crystal & symmetry & theory & formation energy from the elements [eV per atom] \\
\hline
TiCoIrGa & I$\bar{4}$m2 & ML-r2SCAN & -0.7 \\
Sr$_{10}$Sn$_3$GeBi$_2$ & P3 & ML-r2SCAN & -0.9 \\